Machine-learning estimates, not calculations

hexagonal WSe2(0001) deposited on trigonal BaMg2P2(0001) by estimated r²SCAN+rVV10 => work of separation W_sep 0.44 J/m^2
monoclinic MoO2(10-1) deposited on tetragonal AgInSe2(101) by estimated r²SCAN+rVV10 (remark: this method failed a lab check: work of separation) => work of separation W_sep 0.63 J/m^2
orthorhombic W2C(101) deposited on L21 Co2MnGe(111) by estimated r²SCAN+rVV10 => work of separation W_sep 5 J/m^2
β-Ta2N(11-2-1) deposited on cubic PbSe(110) by estimated r²SCAN+rVV10 (remark: this method failed a lab check: work of separation) => work of separation W_sep 1.91 J/m^2
bcc Mo(111) deposited on hexagonal InGaO3(0001) by estimated r²SCAN+rVV10 (remark: this method failed a lab check: work of separation) => work of separation W_sep 2.35 J/m^2
P42/mnm IrO2(100) on P4/mmm PdHg(101) by estimated r²SCAN+rVV10 => work of separation W_sep 1.44 J/m^2
antifluorite Na2O(111) deposited on tetragonal TlInSe2(110) by estimated r²SCAN+rVV10 => work of separation W_sep 0.45 J/m^2
rock-salt InTe(111) deposited on hexagonal K3P(0001) by estimated r²SCAN+rVV10 (remark: this method failed a lab check: work of separation) => work of separation W_sep 0.65 J/m^2
fcc Pt(111) deposited on fcc Co(110) by estimated r²SCAN+rVV10 => work of separation W_sep 4.83 J/m^2
tetragonal Cu2ZnSiTe4(110) deposited on pyrite-type PtAs2(110) by estimated r²SCAN+rVV10 => work of separation W_sep 0.96 J/m^2
NaCl-type NaH(100) deposited on cubic SrMnO3(100) by estimated r²SCAN+rVV10 => work of separation W_sep 1.51 J/m^2
tetragonal CaHCl(001) deposited on hexagonal SrCuAs(10-10) by estimated r²SCAN+rVV10 => work of separation W_sep 0.31 J/m^2
cubic TiIr3(110) deposited on kagome CoSn(20-21) by estimated r²SCAN+rVV10 => work of separation W_sep 3.55 J/m^2
tetragonal TiAlN2(001) [rock salt (100)] deposited on hexagonal YCuO2(11-22) by estimated r²SCAN+rVV10 (remark: this method failed a lab check: work of separation) => work of separation W_sep 2.03 J/m^2
fcc Pt(111) deposited on cubic YZn(110) by estimated r²SCAN+rVV10 => work of separation W_sep 4.74 J/m^2
fcc Pd(100) deposited on orthorhombic IrSi(010) by estimated r²SCAN+rVV10 => work of separation W_sep 4.06 J/m^2